NbSI3 [P2/c], temperature: 300 | ML-r2SCAN+rVV10 | mean κ_lat at 300 K with no phonon–isotope scattering (r2SCAN phonon BTE) 0.98 W m⁻¹ K⁻¹
Mg4In2Ni2AsS7 [I-42m] | ML-r2SCAN | mean κ_lat at 300 K with no phonon–isotope scattering (r2SCAN phonon BTE) 5.5 W m⁻¹ K⁻¹
SmTiO3Cl [C2/m] | ML-r2SCAN | mean κ_lat at 300 K with no phonon–isotope scattering (r2SCAN phonon BTE) 2.86 W m⁻¹ K⁻¹
BaNd2CoS5 [I4/mcm], at 300 K | ML-r2SCAN | lattice thermal conductivity κ_pure of isotopically pure material 1.51 W m⁻¹ K⁻¹
LaNbO4 [P2/c], temperature: 300 | ML-r2SCAN | mean κ_lat at 300 K with no phonon–isotope scattering (r2SCAN phonon BTE) 5.5 W m⁻¹ K⁻¹
CsNaRe2O8 [P-3m1] | ML-r2SCAN | mean κ_lat at 300 K with no phonon–isotope scattering (r2SCAN phonon BTE) 0.72 W m⁻¹ K⁻¹
La2ScRhO6 [P21/c] | ML-r2SCAN | mean κ_lat at 300 K with no phonon–isotope scattering (r2SCAN phonon BTE) 5.1 W m⁻¹ K⁻¹
AuSrYS4 [P4122], temperature: 300 | ML-r2SCAN+rVV10 | mean κ_lat at 300 K with no phonon–isotope scattering (r2SCAN phonon BTE) 1.67 W m⁻¹ K⁻¹
SrCaTi2Pd4Sb4 [I-4], temperature: 300 | ML-r2SCAN | mean κ_lat at 300 K with no phonon–isotope scattering (r2SCAN phonon BTE) 2.62 W m⁻¹ K⁻¹
Dy3CuSnS7 [P63] | ML-r2SCAN | mean κ_lat at 300 K with no phonon–isotope scattering (r2SCAN phonon BTE) 1.16 W m⁻¹ K⁻¹
Cu2NiSnO4 [P2/m], at 300 K | ML-r2SCAN+U | lattice thermal conductivity κ_pure of isotopically pure material 23.1 W m⁻¹ K⁻¹
MgInAsSe [R3m], at 300 K | ML-r2SCAN+rVV10 | lattice thermal conductivity κ_pure of isotopically pure material 14.6 W m⁻¹ K⁻¹
Sr3Lu2Cu2PtO10 [C2/m], temp. 300 K | ML-r2SCAN | lattice thermal conductivity κ_pure of isotopically pure material 3.9 W m⁻¹ K⁻¹
InCrS2 [Cm], temp. 300 K | ML-r2SCAN+rVV10 | lattice thermal conductivity κ_pure of isotopically pure material 2.31 W m⁻¹ K⁻¹
BaGdAuSe3 [Pban], temp. 300 K | ML-r2SCAN+rVV10 | lattice thermal conductivity κ_pure of isotopically pure material 1.03 W m⁻¹ K⁻¹
La3BeCrO7 [P63], temp. 300 K | ML-r2SCAN | lattice thermal conductivity κ_pure of isotopically pure material 3.3 W m⁻¹ K⁻¹